Approximate values from a learned model (not simulated directly)

ML-r2SCAN+rVV10 gives a film of Pb(111) on CaTiO3(100) (orthorhombic perovskite type) (remark: this method failed a lab check) an interfacial work of separation of 0.5 J/m². ML-r2SCAN meta-GGA gives the (130) surface of Lu4ScN5 (I4/m) (from the bulk band edges) an ionization potential of 3.5 eV. ML-r2SCAN+rVV10 gives SrGd2O4(001) [Pnma]/BaMgF4(010) [Cmc21] (remark: this method failed a lab check) an interfacial work of separation of 0.8 J/m². ML-HSE06 hybrid DFT gives TiSiC2 (Pmmn) a predicted E_gap of 0.0 eV. ML-DFT (PBEsol) predicts that the (0001) facet of rhombohedral Pd2Hf3As2 (R-3m, no. 166) has a vacuum work function of 4.2 eV. ML-r2SCAN+rVV10 with HSE06 band edges predicts that Ag(001) on NaCl(001) (rock salt structure) has a Schottky barrier Φn of 2.6 eV. ML-HSE06 hybrid DFT gives orthorhombic Mo2Sn3VY3Rb3 (Pmmm, no. 47) a predicted E_gap of 0.0 eV. ML-HSE06 hybrid DFT predicts that substitutional cobalt on the germanium site in tetragonal GeSe2 (I-42d, no. 122) (remark: further charges may be stable) has an ε(+1/0) − Ev of 0.0 eV. ML-r2SCAN meta-GGA predicts that amorphous Fe52B16Co28Ta4 (remark: a learned potential made the glass; the modulus is about 15% above a fully relaxed glass's) has an elastic modulus of 171 GPa. ML-r2SCAN meta-GGA gives amorphous SiO2 with a largely disordered Zr3Ti metal gate (remark: a learned potential made the glass; this method failed a lab check) an effective work function of 3.6 eV. ML-r2SCAN meta-GGA gives Hf on N-terminated diamond(111) an interfacial energy per unit area (γ_int) of 0.8 J/m². ML-r2SCAN with HSE06 band edges predicts that O vacancy in BaIn2O4 (Pnma) (remark: further charges may be stable) has an ε(+1/0) − Ev of 2.8 eV.